Machine-learning estimates, not calculations

Fm-3m HoN(100) on F-43m ZnSe(100) by ML-predicted r2SCAN+rVV10 → interfacial work of separation 1.04 J/m^2
KBr(100)/CaZrO<sub>3</sub>(010) interface by ML-predicted r2SCAN+rVV10 → interfacial work of separation 0.43 J/m^2
Gd<sub>2</sub>BiO<sub>2</sub>(001)/SrSe(100) interface by ML-predicted r2SCAN+rVV10 (remark: this method failed a lab check: work of separation) → interfacial work of separation 0.9 J/m^2
P6322 Ni3N(0001) on Pm-3m LaPb3(111) by ML-predicted r2SCAN+rVV10 → interfacial work of separation 2.69 J/m^2